Surrogate-model predictions

When P4/nmm SrHBr(001)/F-43m TaRuSb(110) is calculated with ML-predicted r2SCAN+rVV10, the work of separation per unit area is 0.49 J m-2.